Machine-learning estimates, not calculations

{"formula": "diamond-cubic germanium", "sg": "Fd-3m", "case": "N_Ge-Zn_Ge associate", "xc": "ML-estimated hybrid DFT (HSE06)", "Eb (positive if bound) for Fermi energy at the valence band edge [eV]": 1.41}
{"formula": "monoclinic hafnium oxide", "case": "Nb_Hf-Li_i associate", "xc": "ML-hybrid DFT (HSE06)", "Eb (positive if bound) for neutral defects [eV]": 1.45}
{"formula": "HZO", "sg": "Pc", "case": "Be_Zr-N_O associate, ordered alloy phase", "xc": "surrogate hybrid DFT (HSE06)", "Eb (positive if bound) for Be_Zr′ + N_O••• -> (Be_Zr-N_O)•• [eV]": 3.83}
{"formula": "anatase titanium dioxide", "sg": "I4_1/amd", "case": "F_O-Li_Ti associate", "xc": "ML-estimated hybrid DFT (HSE06)", "Eb (positive if bound) for F_O• + Li_Ti• -> (F_O-Li_Ti)•• [eV]": 0.35}
{"formula": "4H-SiC", "sg": "P63mc", "case": "S on Si's site next to interstitial Cr", "xc": "surrogate hybrid DFT (HSE06)", "Eb (positive if bound) for Fermi energy at the conduction band edge [eV]": 1.55}
{"formula": "diamond cubic silicon", "case": "Ni_i-Si_i associate", "xc": "ML-estimated hybrid DFT (HSE06)", "Eb (positive if bound) for Fermi energy at mid-gap [eV]": 0.61}
{"formula": "quartz (silica)", "sg": "P3_221", "case": "Hf_Si-S_O associate", "xc": "surrogate hybrid DFT (HSE06)", "Eb (positive if bound) for neutral defects [eV]": 0.08}
{"formula": "sinoite (disilicon dinitride oxide)", "case": "Fe_i-H_i associate", "xc": "ML-hybrid DFT (HSE06)", "Eb (positive if bound) for Fermi energy at mid-gap [eV]": 0.96}
{"formula": "wurtzite GaN", "sg": "P63mc", "case": "Ag on Ga's site next to Hf on Ga's site", "xc": "ML-estimated hybrid DFT (HSE06)", "Eb (positive if bound) for Ag_Ga× + Hf_Ga• -> (Ag_Ga-Hf_Ga)• [eV]": 0.2}
{"formula": "2H-molybdenum disulfide", "case": "Be_i-Na_i associate", "xc": "estimated hybrid DFT (HSE06)", "Eb (positive if bound) for Be_i× + Na_i• -> (Be_i-Na_i)• [eV]": 0.25}
{"formula": "zinc-blende GaAs", "sg": "F-43m", "case": "Zn on Ga's site next to interstitial C", "xc": "estimated hybrid DFT (HSE06)", "Eb (positive if bound) for Fermi energy at the conduction band edge [eV]": -0.01}
{"formula": "3C-gallium phosphide", "case": "Al_Ga-La_Ga associate", "xc": "ML-estimated hybrid DFT (HSE06)", "Eb (positive if bound) for neutral defects [eV]": 0.06}
{"formula": "theta-alumina", "case": "Si_Al-Co_i associate", "xc": "surrogate hybrid DFT (HSE06)", "Eb (positive if bound) for Si_Al′ + Co_i× -> (Si_Al-Co_i)′ [eV]": 1.14}
{"formula": "A-lanthanum oxide", "case": "Cd_La-Se_O associate", "xc": "estimated hybrid DFT (HSE06)", "Eb (positive if bound) for Cd_La• + Se_O•••••• -> (Cd_La-Se_O)••••••• [eV]": 1.88}
{"formula": "wurtzite AlN", "sg": "P63mc", "case": "B on Al's site next to Sn on Al's site", "xc": "ML-estimated hybrid DFT (HSE06)", "Eb (positive if bound) for neutral defects [eV]": 0.48}
{"formula": "carbon", "sg": "Fd-3m", "case": "K_C-Fe_i associate", "xc": "ML-predicted hybrid DFT (HSE06)", "Eb (positive if bound) for K_C′′ + Fe_i• -> (K_C-Fe_i)′ [eV]": 4.96}
{"formula": "CuAu-type As2GaIn", "case": "Ge_In-Y_Ga associate, ordered alloy phase", "xc": "ML-hybrid DFT (HSE06)", "Eb (positive if bound) for Ge_In• + Y_Ga× -> (Ge_In-Y_Ga)• [eV]": 0.13}
{"formula": "monoclinic zirconia", "case": "Cu_Zr-Sr_Zr associate", "xc": "ML-predicted hybrid DFT (HSE06)", "Eb (positive if bound) for Cu_Zr′ + Sr_Zr′′ -> (Cu_Zr-Sr_Zr)′′′ [eV]": 0.55}
{"formula": "cubic indium oxide", "case": "Al_In-C_i associate", "xc": "surrogate hybrid DFT (HSE06)", "Eb (positive if bound) for Al_In× + C_i•••• -> (Al_In-C_i)•••• [eV]": 1.12}
{"formula": "c-boron nitride", "case": "Va_B-Cr_i associate", "xc": "ML-estimated hybrid DFT (HSE06)", "Eb (positive if bound) for Va_B′′ + Cr_i• -> (Va_B-Cr_i)′ [eV]": 6.12}
{"formula": "B3 aluminum arsenide", "case": "Sb_Al-Sn_Al associate", "xc": "ML-hybrid DFT (HSE06)", "Eb (positive if bound) for Sb_Al•• + Sn_Al• -> (Sb_Al-Sn_Al)••• [eV]": -0.68}
{"formula": "cubic boron arsenide", "sg": "F-43m", "case": "Ga_B-H_i associate", "xc": "ML-hybrid DFT (HSE06)", "Eb (positive if bound) for Fermi energy at the conduction band edge [eV]": 0.11}
{"formula": "monoclinic gallium oxide", "case": "Fe_Ga-Fe_i associate", "xc": "ML-hybrid DFT (HSE06)", "Eb (positive if bound) for Fe_Ga× + Fe_i• -> (Fe_Ga-Fe_i)• [eV]": 0.26}
{"formula": "IGZO", "sg": "P2/m", "case": "Re_Ga-Sn_In associate, ordered alloy phase", "xc": "surrogate hybrid DFT (HSE06)", "Eb (positive if bound) for Re_Ga•••• + Sn_In• -> (Re_Ga-Sn_In)••••• [eV]": -1.16}